Learned estimates of DFT results for real and hypothetical materials

* Co4Ge7Zr4 (space group I4/mmm, No. 139): ML-r2SCAN E-modulus 254 GPa
* Al2Sc3Zn4 (space group C2/m, No. 12): ML-r2SCAN E-modulus 154 GPa
* C8H10V2F4N4O2 (space group P21/c): ML-r2SCAN+rVV10 E-modulus 32 GPa
* LaRhAs (space group C2): ML-r2SCAN E-modulus 81 GPa
* BaCaCu2P2 (space group P-3m1): ML-r2SCAN E-modulus 116 GPa
* NbO7Y3 (space group C2221, No. 20): ML-r2SCAN E-modulus 214 GPa
* NiS2Se4V2 (space group C2/m, No. 12): ML-r2SCAN+rVV10 E-modulus 56 GPa
* BrFeTe (space group Pnnm, No. 58): ML-r2SCAN+rVV10 E-modulus 34 GPa